1. ZnGeO3 in R3c, Sm on Zn's site: ML-r²SCAN with HSE06 band edges (remark: further charges may be stable; 4f levels left out) E(+/0) - E_VBM 3.68 eV
2. Ba2ZnSbP in P21/m, interstitial P: ML-HSE06 (remark: further charges may be stable) E(+/0) - E_VBM 0.17 eV
3. cubic MgTe2 in Pa-3, cubic, F incorporated on the Te sublattice: ML-HSE06 (remark: further charges may be stable) E(+/0) - E_VBM 0.14 eV
4. Zn5SeS4 in I-4m2, Pr on Zn's site: ML-HSE06 (remark: further charges may be stable; 4f levels left out) E(+/0) - E_VBM 3.02 eV
5. Zn3Mo2O9 in P21/m, interstitial H: ML-DD-RSH-CAM (remark: further charges may be stable) E(+/0) - E_VBM 4.52 eV
6. monoclinic Sr2In2O5 in C2/m, monoclinic, H at an interstitial site: ML-r²SCAN with HSE06 band edges (remark: further charges may be stable) E(+/0) - E_VBM 3.00 eV
7. orthorhombic Ba2GeO4 in Pnma, orthorhombic, Sm incorporated on the Ba sublattice: ML-HSE06 (remark: further charges may be stable; 4f levels left out) E(+/0) - E_VBM 4.81 eV
8. monoclinic BaSr2MgSi2O8 in C2/m, monoclinic, Cl incorporated on the O sublattice: ML-HSE06 (remark: further charges may be stable) E(+/0) - E_VBM 5.58 eV
9. rhombohedral YBiSc2S6 in R3, rhombohedral, Pb incorporated on the Bi sublattice: ML-r²SCAN with HSE06 band edges (remark: further charges may be stable) E(+/0) - E_VBM 0.57 eV
10. BaInAlTe4 in P4/nbm, Te vacancy: ML-r²SCAN+rVV10 with HSE06 band edges (remark: further charges may be stable) E(+/0) - E_VBM 0.73 eV
11. tetragonal BiF5 in I4/m, tetragonal, Zr incorporated on the Bi sublattice: ML-HSE06 (remark: further charges may be stable) E(+/0) - E_VBM 1.31 eV
12. orthorhombic SrCrO4 in Cmcm, orthorhombic, La incorporated on the Sr sublattice: ML-HSE06 (remark: further charges may be stable) E(+/0) - E_VBM 3.08 eV
13. rhombohedral GeSb2Te4 in R3m, rhombohedral, As incorporated on the Ge sublattice: ML-HSE06 (remark: further charges may be stable) E(+/0) - E_VBM 0.37 eV
14. CdMgSe2 in Pmn21, interstitial Cd: ML-HSE06 (remark: further charges may be stable) E(+/0) - E_VBM 2.11 eV
15. Ca2MgAs2 in Cmc21, Ni on Mg's site: ML-r²SCAN+rVV10 with HSE06 band edges (remark: further charges may be stable) E(+/0) - E_VBM 0.14 eV
16. tetragonal GeO2 in P42/mnm, tetragonal, S incorporated on the O sublattice: ML-DD-RSH-CAM (remark: further charges may be stable) E(+/0) - E_VBM 2.15 eV
17. monoclinic Sr4Fe2O7 in P21/c, monoclinic, F incorporated on the O sublattice: ML-HSE06 (remark: further charges may be stable) E(+/0) - E_VBM 3.26 eV
18. Ba2Lu2O5 in C2/m, Lu on Ba's site: ML-r²SCAN with HSE06 band edges (remark: further charges may be stable) E(+/0) - E_VBM 4.16 eV
19. monoclinic Sr2In4Cu2O9 in P21/c, monoclinic, In on the Sr site: ML-r²SCAN with HSE06 band edges (remark: further charges may be stable) E(+/0) - E_VBM 1.71 eV
20. orthorhombic Ag3PO4 in Pmn21, orthorhombic, Cl incorporated on the O sublattice: ML-HSE06 (remark: further charges may be stable) E(+/0) - E_VBM 1.70 eV
21. tetragonal ordered Sr0.5Ca0.5Se in P4/nmm, tetragonal, Sc incorporated on the Ca sublattice: ML-r²SCAN+rVV10 with HSE06 band edges (remark: further charges may be stable) E(+/0) - E_VBM 2.60 eV
22. trigonal Ca2MgO3 in P-3m1, trigonal, Cl incorporated on the O sublattice: ML-HSE06 (remark: further charges may be stable) E(+/0) - E_VBM 5.70 eV
23. orthorhombic BaIn2O4 in Pnma, orthorhombic, H at an interstitial site: ML-DD-RSH-CAM (remark: further charges may be stable) E(+/0) - E_VBM 4.38 eV
24. triclinic K2Ba(H2P2O7)2·2H2O in P-1, triclinic, Ba interstitial: ML-r²SCAN with HSE06 band edges (remark: further charges may be stable) E(+/0) - E_VBM 5.47 eV